| compound | method | remark | Schottky barrier height for electrons [eV] |
|---|---|---|---|
| monolayer MoSSe (S side down)/HfSiS | ML-r2SCAN+rVV10 with HSE06 band edges | this method failed a lab check | 0.5 |
| monolayer MoSSe (S side down) on Ni(100) | ML-r2SCAN+rVV10 with HSE06 band edges | this method failed a lab check | 0.7 |
| monolayer GeS/Ag (111) | ML-r2SCAN+rVV10 with HSE06 band edges | this method failed a lab check | 0.9 |
| monolayer MoTe2/Hf (0001) | ML-r2SCAN+rVV10 with HSE06 band edges | this method failed a lab check | 0.6 |
| monolayer HfS2 on Cd(0001) | ML-r2SCAN+rVV10 with HSE06 band edges | this method failed a lab check | 0.2 |
| monolayer InSe/PdBi2 | ML-r2SCAN+rVV10 with HSE06 band edges | this method failed a lab check | 0.1 |
| monolayer phosphorene/As (01-12) | ML-r2SCAN+rVV10 with HSE06 band edges | this method failed a lab check | 0.6 |
| monolayer α-In2Se3 (tetrahedral In down) on Pb(110) | ML-r2SCAN+rVV10 with HSE06 band edges | this method failed a lab check | 0.2 |
| monolayer PtTe2/HfTe2 | ML-r2SCAN+rVV10 with HSE06 band edges | this method failed a lab check | 0.8 |
| monolayer GaTe/As (01-12) | ML-r2SCAN+rVV10 with HSE06 band edges | this method failed a lab check | 0.8 |
| monolayer ZrS3 on PdTe2 | ML-r2SCAN+rVV10 with HSE06 band edges | this method failed a lab check | 0.2 |
| monolayer MoSSe (Se side down)/Pb (100) | ML-r2SCAN+rVV10 with HSE06 band edges | this method failed a lab check | 0.6 |
| monolayer PtSe2/Sn (100) | ML-r2SCAN+rVV10 with HSE06 band edges | this method failed a lab check | 0.7 |
| monolayer MoSSe (Se side down)/TiN (110) | ML-r2SCAN+rVV10 with HSE06 band edges | this method failed a lab check | 0.5 |
| monolayer MoSSe (S side down)/TaN (100) | ML-r2SCAN+rVV10 with HSE06 band edges | this method failed a lab check | 0.4 |
| monolayer Bi2Te3/Pt3Sn (111) | ML-r2SCAN+rVV10 with HSE06 band edges | this method failed a lab check | -0.5 |